According to ML-DFT (r2SCAN), Ca$_3$LiHf$_2$ (Cmmm, no. 65) has an interband ε$_2$ at 2 eV of 12.
At the ML-DFT (r2SCAN) level, Y6Mg2CoN (I4/m) shows an interband ε$_2$ at 2 eV of 15.
According to ML-DFT (r2SCAN), Pu$_2$AsON (P3m1, no. 156) has an interband ε$_2$ at 2 eV of 10.
According to ML-DFT (r2SCAN), Ca2RhCu4Ga3 (P-4m2) has an interband ε$_2$ at 2 eV of 13.
According to ML-DFT (r2SCAN), La5Al4 (C2/m) has an interband ε$_2$ at 2 eV of 23.
According to ML-DFT (r2SCAN), SbAlIrPd (Immm) has an interband ε$_2$ at 2 eV of 17.
According to ML-DFT (r2SCAN), Ba4La2Zn3Ir2Pd4 (P4/nmm) has an interband ε$_2$ at 2 eV of 15.
According to ML-DFT (r2SCAN), La4Al6Zn2Ru3Rh9 (P21/m) has an interband ε$_2$ at 2 eV of 22.
At the ML-DFT (r2SCAN) level, La$_2$Ir$_4$Ga$_3$Si (P$\bar{4}$m2, no. 115) shows an interband ε$_2$ at 2 eV of 21.
According to ML-DFT (r2SCAN), Ba$_3$Tc$_2$C$_5$Au$_2$ (I4/mmm, no. 139) has an interband ε$_2$ at 2 eV of 10.
At the ML-DFT (r2SCAN) level, Hf$_2$NiY$_3$ (Fddd, no. 70) shows an interband ε$_2$ at 2 eV of 18.
At the ML-DFT (r2SCAN) level, Pt$_2$CoIr (P4/mmm, no. 123) shows an interband ε$_2$ at 2 eV of 31.